Machine-learning estimates, not calculations

Crystal; Space group; System; Theory; Result
HfO2; -; interstitial Bi atom, q = +5, monoclinic; ML-predicted r2SCAN; activation energy for migration 2.38 eV
GaP; F-43m; Te on the P site paired with a P vacancy, q = +2, zinc-blende; estimated HSE06; migration enthalpy 3 eV